Surrogate-model predictions

Formula  Method  Remark  Work of separation [J/m2]
Pm-3m ThTe(110) on Pm-3m LiTl(110)  ML-predicted r2SCAN+rVV10  -  1.2
P4/mmm FePt(101) deposited on P6₃mc GaN(10-10)  ML-predicted r2SCAN+rVV10  this method failed a lab check: work of separation  1.87
Pm-3m CoGa(111) on F-43m InP(111)A  ML-predicted r2SCAN+rVV10  this method failed a lab check: work of separation  2.94
Cmcm CaTi2O4(010) on P63/mmc Sm(0001)  ML-predicted r2SCAN+rVV10  -  2.53
P6₃/mmc InSe(0001) deposited on Fddd RuAl₂(001)  ML-predicted r2SCAN+rVV10  -  0.62
Im-3m Ta(100) deposited on P6₃/mmc Pt₂Si₃(0001)  ML-predicted r2SCAN+rVV10  -  4.32
C2/m CuAl(10-1) deposited on P6₃/mmc AlTi₄N₃(0001)  ML-predicted r2SCAN+rVV10  -  3.95
Fm-3m Cu(110) deposited on Cmc2₁ Zn₂PN₃(100)  ML-predicted r2SCAN+rVV10  this method failed a lab check: work of separation  1.69
Immm V₃B₄(001) deposited on F-43m Li₂AgSb(100)  ML-predicted r2SCAN+rVV10  this method failed a lab check: work of separation  2.35
Fm-3m TbTe(100) deposited on Fm-3m Ir(100)  ML-predicted r2SCAN+rVV10  -  3.2
P-3m1 Ni₂In₃(0001) deposited on P-1 Bi₄O₇(010)  ML-predicted r2SCAN+rVV10  this method failed a lab check: work of separation  0.9
Fm-3m HoN(100) deposited on P4/mmm K₂PdCl₄(001)  ML-predicted r2SCAN+rVV10  -  0.48